Machine-learning estimates, not calculations

{"compound": "monoclinic HfO2", "space_group": "P2_1/c", "system": "substitutional Sn impurity at the Hf site neighboring a H interstitial (Sn_{Hf}–H_{i})", "method": "surrogate HSE06", "E_bind ((Sn_{Hf}-H_{i})′′′ formed from Sn_{Hf}′′ + H_{i}′, isolated defects minus complex) [eV]": -0.14}
{"compound": "α-quartz GeO2", "space_group": "P3121", "system": "Si on O's site next to W on Ge's site", "method": "ML-predicted HSE06", "remark": "shallow levels aren't counted", "(4+/2+) CTL above the VBM [eV]": 1.13}
{"compound": "monoclinic ZrO2", "system": "substitutional Ca impurity at the Zr site neighboring a Li interstitial (Ca_{Zr}–Li_{i})", "method": "ML-predicted HSE06", "remark": "shallow levels aren't counted", "(+/-) CTL above the VBM [eV]": 1.08}
{"compound": "zircon-type HfSiO4", "system": "substitutional C impurity at the O site neighboring a substitutional Sn impurity at the Hf site (C_{O}–Sn_{Hf})", "method": "surrogate HSE06", "E_bind (p-type limit, E_F = E_v, isolated defects minus complex) [eV]": -0.43}
{"compound": "2H-WS2", "space_group": "P63/mmc", "system": "vacancy of S next to interstitial Li", "method": "ML-HSE06", "remark": "shallow levels aren't counted", "(0/-) CTL above the VBM [eV]": 1.41}
{"compound": "corundum Al2O3", "space_group": "R-3c", "system": "migration of the Zn_{Al}–V_{Al} pair, 3- charge state", "method": "ML-predicted r2SCAN", "migration barrier [eV]": 2.44}
{"compound": "h-BN", "space_group": "P6_3/mmc", "system": "N vacancy neighboring a Fe interstitial (V_{N}–Fe_{i})", "method": "ML-estimated HSE06", "remark": "shallow levels aren't counted", "(+/0) CTL above the VBM [eV]": 2.85}
{"compound": "wurtzite AlN", "space_group": "P6_3mc", "system": "substitutional As impurity at the N site neighboring a substitutional Y impurity at the Al site (As_{N}–Y_{Al})", "method": "ML-predicted HSE06", "E_bind (E_F = E_v + E_g/2, isolated defects minus complex) [eV]": -0.19}
{"compound": "Ge-I", "system": "substitutional Al neighboring a N interstitial (Al_{Ge}–N_{i})", "method": "ML-predicted HSE06", "E_bind (neutral pair from neutral constituents, isolated defects minus complex) [eV]": 1.32}
{"compound": "rutile SnO2", "space_group": "P42/mnm", "system": "La on Sn's site next to Mg on Sn's site", "method": "ML-predicted HSE06", "E_bind ((La_{Sn}-Mg_{Sn})′ formed from La_{Sn}′ + Mg_{Sn}^{×}, isolated defects minus complex) [eV]": 1.14}
{"compound": "wurtzite ZnO", "system": "substitutional As impurity at the Zn site neighboring a substitutional Sr impurity at the Zn site (As_{Zn}–Sr_{Zn})", "method": "ML-HSE06", "E_bind (neutral pair from neutral constituents, isolated defects minus complex) [eV]": 0.22}
{"compound": "4H-SiC", "space_group": "P6_3mc", "system": "substitutional Al impurity at the Si site neighboring a N interstitial (Al_{Si}–N_{i})", "method": "ML-estimated HSE06", "E_bind (n-type limit, E_F = E_c, isolated defects minus complex) [eV]": -0.31}
{"compound": "CaF2", "space_group": "Fm-3m", "system": "substitutional N impurity at the F site neighboring a F self-interstitial (N_{F}–F_{i})", "method": "surrogate HSE06", "remark": "shallow levels aren't counted", "(0/-) CTL below the CBM [eV]": 5.48}
{"compound": "zinc-blende SiGe", "system": "substitutional O impurity at the Si site neighboring a H interstitial (O_{Si}–H_{i}), alloy with ordered site occupancy", "method": "ML-HSE06", "E_bind (p-type limit, E_F = E_v, isolated defects minus complex) [eV]": 1.12}
{"compound": "cuprite (Cu2O)", "system": "substitutional Lu impurity at the Cu site neighboring a substitutional N impurity at the O site (Lu_{Cu}–N_{O})", "method": "ML-HSE06", "E_bind (neutral pair from neutral constituents, isolated defects minus complex) [eV]": 1.64}
{"compound": "C", "space_group": "Fd-3m", "system": "substitutional Au neighboring a Li interstitial (Au_{C}–Li_{i})", "method": "surrogate HSE06", "remark": "shallow levels aren't counted", "(+/0) CTL above the VBM [eV]": 0.85}
{"compound": "bixbyite In2O3", "space_group": "Ia-3", "system": "As on In's site next to interstitial vanadium (V, which isn't a vacancy)", "method": "ML-HSE06", "E_bind ((As_{In}-vanadium_{i})^{•••} formed from As_{In}^{•} + vanadium_{i}^{••}, isolated defects minus complex) [eV]": 0.79}
{"compound": "zircon-type ZrSiO4", "space_group": "I4_1/amd", "system": "migration of the Bi interstitial, 1- charge state", "method": "estimated HSE06", "migration barrier [eV]": 0.44}
{"compound": "hexagonal La2O3", "space_group": "P-3m1", "system": "Br on O's site next to S on O's site", "method": "ML-predicted HSE06", "E_bind ((Br_{O}-S_{O})′ formed from Br_{O}′ + S_{O}^{×}, isolated defects minus complex) [eV]": 0.51}
{"compound": "2H-MoS2", "system": "substitutional P impurity at the S site neighboring a substitutional Y impurity at the Mo site (P_{S}–Y_{Mo})", "method": "ML-estimated HSE06", "E_bind (n-type limit, E_F = E_c, isolated defects minus complex) [eV]": -0.95}
{"compound": "zinc-blende GaP", "space_group": "F-43m", "system": "Sc on Ga's site next to Se on P's site", "method": "estimated HSE06", "E_bind ((Sc_{Ga}-Se_{P})^{•} formed from Sc_{Ga}^{×} + Se_{P}^{•}, isolated defects minus complex) [eV]": 0.15}
{"compound": "HfZrO4", "space_group": "Pc", "system": "Ag on Zr's site next to In on Hf's site, an ordered alloy", "method": "ML-estimated HSE06", "E_bind ((Ag_{Zr}-In_{Hf})^{×} formed from Ag_{Zr}^{×} + In_{Hf}^{×}, isolated defects minus complex) [eV]": 0.76}
{"compound": "low quartz (SiO2)", "system": "substitutional Al impurity at the Si site neighboring a substitutional Cd impurity at the Si site (Al_{Si}–Cd_{Si})", "method": "ML-HSE06", "remark": "shallow levels aren't counted", "(-/2-) CTL below the CBM [eV]": 4.86}
{"compound": "diamond cubic Si", "space_group": "Fd-3m", "system": "Cu on Si's site next to Ga on Si's site", "method": "ML-estimated HSE06", "E_bind ((Cu_{Si}-Ga_{Si})^{×} formed from Cu_{Si}^{•} + Ga_{Si}′, isolated defects minus complex) [eV]": 1.15}